Values estimated by a neural network for possibly hypothetical materials (not calculations).

1. RbZn4(BO3)3 [P2/c]: ML-DFT (r2SCAN) bulk modulus B 66 GPa
2. Na14Mg7FeHg2F32 [P4122]: ML-DFT (r2SCAN) bulk modulus B 65 GPa
3. Na3SbO [Cm]: ML-r²SCAN+rVV10 bulk modulus B 26.4 GPa
4. La2Y intermetallic [No. 7]: ML-DFT (r2SCAN) bulk modulus B 27.7 GPa
5. Zn8Cu16Se3O21 [Pmmn]: ML-r²SCAN+rVV10 bulk modulus B 120 GPa
6. lead lithium indium telluride PbLi2InTe4 [No. 121]: ML-r²SCAN+rVV10 bulk modulus B 26.9 GPa
7. Na3ZnCu2Se3F3 [No. 1]: ML-r²SCAN+rVV10 bulk modulus B 45.3 GPa
8. La2Y8MgAlCu2 [No. 12]: ML-DFT (r2SCAN) bulk modulus B 45.5 GPa
9. zinc beryllium sulfide ZnBeS2 [No. 160]: ML-r²SCAN+rVV10 bulk modulus B 88 GPa
10. V3AgTe8W6Se12 [No. 6]: ML-DFT (r2SCAN) bulk modulus B 31.2 GPa
11. CoPt2Te4 [Fd-3m]: ML-DFT (r2SCAN) bulk modulus B 76 GPa
12. MgAlCrSe4 [C2/c]: ML-DFT (r2SCAN) bulk modulus B 70 GPa
13. ScCoSn3 [Cmmm]: ML-DFT (r2SCAN) bulk modulus B 82 GPa
14. Heusler Ni2AlCr: ML-DFT-LDA bulk modulus B 207 GPa
15. gallium(III) fluoride (GaF3) [No. 12]: ML-DFT (r2SCAN) bulk modulus B 31.4 GPa
16. lead gold selenide Pb2Au9Se10 [No. 164]: ML-r²SCAN+rVV10 bulk modulus B 41.1 GPa
17. barium superoxide (Ba(O2)2) [No. 141]: ML-DFT (r2SCAN) bulk modulus B 39.5 GPa
18. tantalum molybdenum oxide Ta2MoO7 [No. 8]: ML-r²SCAN+U bulk modulus B 205 GPa
19. uranium gold phosphide U3Au3P4 [No. 220]: ML-DFT (PBEsol) bulk modulus B 128 GPa
20. Cs2Rb9V4AgSe16 [No. 194]: ML-r²SCAN+rVV10 bulk modulus B 18.2 GPa
21. CaCd2In9Pd5 intermetallic [No. 164]: ML-DFT (r2SCAN) bulk modulus B 74 GPa
22. Mg4MnPd15 [Fd-3m]: ML-DFT (r2SCAN) bulk modulus B 148 GPa
23. Mn3As2PPbO12 [No. 5]: ML-r²SCAN+U bulk modulus B 102 GPa
24. ScTiCo4Al2 intermetallic [No. 123]: ML-DFT (r2SCAN) bulk modulus B 153 GPa